Machine-learning estimates, not calculations

P21/c TaON(111) on I4/mmm Ba2ZrO4(001)
functional: ML-predicted r2SCAN+rVV10
interfacial work of separation: 0.6 J m-2

Fm-3m PrH2(111) on Immm RbO(011)
functional: ML-predicted r2SCAN+rVV10
remark: this method failed a lab check: work of separation
interfacial work of separation: 0.2 J m-2

P63mc BeO(10-10) on I41/a SrWO4(101)
functional: ML-predicted r2SCAN+rVV10
interfacial work of separation: 0.6 J m-2

hexagonal GaN(0001)B/cubic C(111) junction
functional: ML-predicted r2SCAN+rVV10
interfacial work of separation: 5.2 J m-2